# A fitted model's guesses (not first-principles results)

Calculations on tetragonal Nb₄HfSb₄ [I4/m, no. 87] with ML-r2SCAN yield a bulk modulus of 98 GPa.
With ML-r2SCAN, we obtain for monoclinic Na₃TeSeSBr [P2₁/m, no. 11] a bulk modulus of 20.3 GPa.
With ML-r2SCAN, we obtain for trigonal AgRh₂N [P3̄m1, no. 164] a bulk modulus of 198 GPa.
With ML-r2SCAN, we obtain for hexagonal Ga₃CuAc₂ [P6/mmm, no. 191] a bulk modulus of 64 GPa.
Calculations on monoclinic KH₇C₃O₃ [C2/m, no. 12] with ML-r2SCAN+rVV10 yield a bulk modulus of 19.6 GPa.
Calculations on tetragonal C₈H₈Pt₂CoN₄ [I4₁22, no. 98] with ML-r2SCAN+rVV10 yield a bulk modulus of 30.4 GPa.
With ML-r2SCAN, we obtain for NbSn4 [I4/mmm] a bulk modulus of 73 GPa.
Calculations on monoclinic NiNb₂Se₄Te₂ [C2/m, no. 12] with ML-r2SCAN+rVV10 yield a bulk modulus of 38.7 GPa.
With ML-r2SCAN, we obtain for monoclinic CdNaSbS₃ [C2/c, no. 15] a bulk modulus of 27.9 GPa.
With ML-r2SCAN, we obtain for monoclinic NH₄GdP₄O₁₂ [C2/c, no. 15] a bulk modulus of 50.0 GPa.
With ML-r2SCAN+rVV10, we obtain for cubic Th₂NaCs₄At₁₃ [Fm3̄m, no. 225] a bulk modulus of 13.3 GPa.
With ML-r2SCAN+rVV10, we obtain for orthorhombic MoYCa₅O₇F₅ [Pnna, no. 52] a bulk modulus of 103 GPa.
With ML-r2SCAN, we obtain for YScPd [P-62m] a bulk modulus of 79 GPa.
With ML-r2SCAN+U, we obtain for rhombohedral W₁₂NiZn₂O₃₆ [R3̄m, no. 166] a bulk modulus of 175 GPa.
Calculations on tetragonal W₅Re₅Hf₂Y₆ [P4̄m2, no. 115] with ML-r2SCAN yield a bulk modulus of 143 GPa.
With ML-r2SCAN, we obtain for rhombohedral Rh₂Ir₂In₂MnMg [R3̄m, no. 166] a bulk modulus of 181 GPa.
With ML-r2SCAN, we obtain for monoclinic SnRb₂Te₄ [C2/m, no. 12] a bulk modulus of 11.9 GPa.
Calculations on orthorhombic BiRh₃Te [Pmc2₁, no. 26] with ML-r2SCAN yield a bulk modulus of 136 GPa.
Calculations on triclinic In₂₃GdB₈N₃₂ [P1, no. 1] with ML-r2SCAN yield a bulk modulus of 151 GPa.
Calculations on trigonal GaCaAgF₆ [P3̄1c, no. 163] with ML-r2SCAN+U yield a bulk modulus of 50.9 GPa.
Calculations on Al5W7N14 [Cmcm] with ML-PBEsol yield a bulk modulus of 302 GPa.
Calculations on tetragonal CoBa₃N₂F [P4/mmm, no. 123] with ML-r2SCAN+D4 yield a bulk modulus of 62 GPa.
Calculations on monoclinic Ti₂ScNaSe₂S₄ [C2/m, no. 12] with ML-r2SCAN+rVV10 yield a bulk modulus of 35.5 GPa.
With ML-r2SCAN+rVV10, we obtain for NaBa3NbO6 [R-3c] a bulk modulus of 93 GPa.